- Rb₅H₃Cl₂ (space group C2/m): ML-DFT-HSE06 estimated band gap 4.3 eV
- TlSmMo₂O₈ (space group Pbcn): ML-r2SCANh electronic permittivity 3.6
- Ag₃VTe₄ (space group P4̄3m), neutral Ag vacancy (Vac_Ag), Ag-rich regime: ML-r2SCAN+rVV10 defect formation energy 0.6 eV
- Ni₃₀OsGa₉(2 1 1) surface (space group I4/m): ML-RPBE adsorption energy of H by RPBE -0.7 eV
- TlHfPS₅ (space group P1̄), temperature: 300: ML-DFT-r2SCAN mean lattice thermal conductivity with one isotope of each element at 300 K by the Boltzmann equation in r2SCAN 0.6 W/(m K)
- Zr₁₅In₄AgSnPt₉ (space group P3m1): ML-DFT-r2SCAN shear modulus 48 GPa
- junction between Ga₀.₉₃₇₅In₀.₀₆₂₅Sb and In₀.₁₂₅Al₀.₆₈₇₅Ga₀.₁₈₇₅Sb, pseudomorphic on InAs(001): ML-HSE06 + SOC (remark: this method failed a lab check) electron barrier from the first layer into the second 0.4 eV
- La₂FeIr₃Sb₄ (space group P4̄m2): ML-DFT-r2SCAN plasma frequency 2.5 eV